Machine-learning estimates, not calculations

Q: What does ML-r2SCAN+rVV10 give for orthorhombic HfSi$_2$ (010) on a C49 ZrSi$_2$ (001) substrate?
A: The work of separation is 2.94 J/m².

Task: estimate the ML-r2SCAN+rVV10 result for Fm-3m RbI(100) on Fm-3m SrF2(111).
Answer: work of separation 0.2 J/m²

Task: estimate the ML-r2SCAN+rVV10 result for 3C-Ag (100) on a hexagonal ZrB$_2$ (10$\bar{1}$1) substrate.
Answer: work of separation 2.38 J/m²

Task: estimate the ML-r2SCAN+rVV10 result for cubic Li$_2$S (111) on a trigonal CaZn$_2$P$_2$ (0001) substrate.
Answer: work of separation 1.11 J/m²

Q: What does ML-r2SCAN+rVV10 give for orthorhombic Ru$_4$Si$_3$ (010) on a trigonal SrGeTeO$_6$ (11$\bar{2}$0) substrate (remark: this method failed a lab check: work of separation)?
A: The work of separation is 2.21 J/m².

Task: estimate the ML-r2SCAN+rVV10 result for orthorhombic ZrTe$_5$ (010) on a body-centered cubic Ta (110) substrate.
Answer: work of separation 1.88 J/m²

Task: estimate the ML-r2SCAN+rVV10 result for NaCl-type NaI (100) on a tetragonal Ba$_2$PbO$_4$ (001) substrate.
Answer: work of separation 0.65 J/m²

Task: estimate the ML-r2SCAN+rVV10 result for Pm-3m KNiF3(100) on P-1 HfZrO4(001) [baddeleyite (001)].
Answer: work of separation 1.19 J/m²

Task: estimate the ML-r2SCAN+rVV10 result for tetragonal AlInAs$_2$ (100) [zincblende (110)] on an orthorhombic LaInO$_3$ (001) substrate.
Answer: work of separation 1.98 J/m²

Task: estimate the ML-r2SCAN+rVV10 result for orthorhombic SrHfO$_3$ (001) on an orthorhombic CaSnO$_3$ (001) substrate.
Answer: work of separation 3.32 J/m²

Q: What does ML-r2SCAN+rVV10 give for α-Ti$_3$SiC$_2$ (10$\bar{1}$2) on a pyrite-type PdAs$_2$ (100) substrate?
A: The work of separation is 2.09 J/m².

Q: What does ML-r2SCAN+rVV10 give for hexagonal Cd (10$\bar{1}$1) on a cubic Nb$_3$Ge (111) substrate?
A: The work of separation is 2.56 J/m².

Task: estimate the ML-r2SCAN+rVV10 result for tetragonal CuGaS$_2$ (101) on a cubic PbTiO$_3$ (110) substrate.
Answer: work of separation 0.79 J/m²

Task: estimate the ML-r2SCAN+rVV10 result for monoclinic TaSe$_3$ (10$\bar{2}$) on a tetragonal FePt (101) substrate.
Answer: work of separation 1.5 J/m²

Task: estimate the ML-r2SCAN+rVV10 result for Zr (0001) bonded to NbC (001) (remark: this method has passed no lab check, and failed one on pairs that react).
Answer: work of separation 3.5 J/m²

Task: estimate the ML-r2SCAN+rVV10 result for cubic CsF (100) on a lorándite TlAsS$_2$ (001) substrate.
Answer: work of separation 0.3 J/m²

Q: What does ML-r2SCAN+rVV10 give for Pm-3m LaSn3(110) on C2/c CaAl4O7(11-1) (remark: this method failed a lab check: work of separation)?
A: The work of separation is 1.4 J/m².

Q: What does ML-r2SCAN+rVV10 give for In (101) bonded to Nb$_2$C (01$\bar{1}$1) (remark: this method has passed no lab check, and failed one on pairs that react)?
A: The work of separation is 2.36 J/m².

Q: What does ML-r2SCAN+rVV10 give for hexagonal Co (0001) on a cubic Mo$_3$Ga (111) substrate?
A: The work of separation is 4.26 J/m².

Q: What does ML-r2SCAN+rVV10 give for monoclinic CuAl (11$\bar{2}$) on a cubic GaSb (110) substrate (remark: this method failed a lab check: work of separation)?
A: The work of separation is 1.38 J/m².

Task: estimate the ML-r2SCAN+rVV10 result for Au(111) on TiAl-ended Ti3AlN(001) (antiperovskite structure) (remark: this method has passed no lab check, and failed one on pairs that react).
Answer: work of separation 2.97 J/m²

Q: What does ML-r2SCAN+rVV10 give for R-3m RbSmO2(10-14) on F-43m BN(110)?
A: The work of separation is 1.08 J/m².

Task: estimate the ML-r2SCAN+rVV10 result for orthorhombic perovskite SrNbO$_3$ (010) on an A15 Nb$_3$Au (100) substrate.
Answer: work of separation 2.7 J/m²

Task: estimate the ML-r2SCAN+rVV10 result for B35 CoSn (0001) on a fluorite-type PtIn$_2$ (111) substrate.
Answer: work of separation 2.1 J/m²